| formula | theory | remark | result |
|---|---|---|---|
| BiNbO₄(010) grown on SrWO₄(001) | ML-r2SCAN+rVV10 with HSE06 band edges | - | ΔE_v (BiNbO₄ relative to SrWO₄) 1.85 eV |
| Os₂P/Si(110) interface, with Be segregation | ML-r2SCAN with HSE06 band edges | this method failed a lab check | Schottky barrier height for electrons 0.57 eV |